Surrogate-model predictions

C (Fd-3m), Al_C substitution next to interstitial Co by estimated HSE06 → neutral complex dissociation energy 4.65 eV
monoclinic HfO2 (P21/c), complex of a lithium atom occupying a hafnium site and a hydrogen atom at an interstitial site by ML-estimated HSE06 → binding energy (positive if they attract) (Fermi level at the conduction band's bottom) -0.28 eV
zinc-blende GaAs, nearest-neighbor pair of the gallium vacancy and substitutional hafnium on the gallium sublattice by ML-estimated HSE06 → binding energy (positive if they attract) (Hf_Ga(+1) + v_Ga(-3) → Hf_Ga–v_Ga(-2)) 1.06 eV
bulk hexagonal BN, Sc-on-B substitution in the first coordination shell of the Se-on-N substitution by estimated HSE06 → charge-conserving binding energy for Sc_B(0) + Se_N(+1) → Sc_B–Se_N(+1) 0.37 eV
α-Al2O3, yttrium atom occupying an aluminum site paired with a chlorine interstitial by surrogate HSE06 → binding energy evaluated at the conduction band's bottom 0.68 eV
wurtzite AlN, Be on the Al sublattice adjacent to Br substituting for N by estimated HSE06 → binding energy for E_F pinned at mid-gap 2.25 eV
cubic Y2O3 (Ia-3), I_O-N_O complex by ML-HSE06 → charge-conserving binding energy for I_O(+1) + N_O(+4) → I_O–N_O(+5) -0.21 eV
cubic AlAs, Ga_Al-P_Al complex by ML-HSE06 → binding energy associated with Ga_Al(0) + P_Al(+2) → Ga_Al–P_Al(+2) 0.05 eV
wurtzite GaN, one Si atom in place of a host N atom paired with substitutional Y on the Ga site at nearest-neighbour distance by estimated HSE06 → binding energy for E_F pinned at the valence band's top 1.07 eV
molybdenite (MoS2) (P63/mmc), Be on Mo's site next to W on Mo's site by ML-predicted HSE06 → binding energy (positive if they attract) (Be_Mo(0) + W_Mo(0) → Be_Mo–W_Mo(0)) -0.03 eV
3C-SiC, Cl on C's site next to Se on Si's site by surrogate HSE06 → binding energy (positive if they attract) (Cl_C(+1) + Se_Si(+1) → Cl_C–Se_Si(+2)) 1.08 eV
monoclinic ZrO2 (P21/c), first-neighbour pair formed by the Y-on-Zr substitution and a single Mg atom replacing Zr by ML-predicted HSE06 → binding energy of the -1 complex 0.44 eV